Task: estimate the ML-r2SCAN meta-GGA result for ScZrC2 (P63/mmc).
Answer: bulk modulus −V(∂P/∂V) 186 GPa

Q: What does ML-r2SCAN meta-GGA give for Ag3PbP7 (P21/m)?
A: The h⁺ polaron eff. mass is 0.46 m_e.

Q: What does ML-r2SCAN+rVV10 give for non-crystalline Si0.79Sn0.21O1.33N0.44 (remark: a learned potential made the glass)?
A: The avg. bond length is 1.806 Å.

Q: What does ML-r2SCAN+rVV10 give for P63/mmc AuSn(10-11) on P-6m2 WC(10-10)?
A: The contact potential difference Φ(film) − Φ(substrate) is -0.99 eV.